ML-r2SCAN+rVV10 predicts that K2NpAsTe4 (space group P2/m) has a hole effective mass of 2.24 mₑ.

ML-r²SCAN predicts that the ScNi2Ga–diamond(111) interface has an energy per unit interface area of 2.83 J m⁻².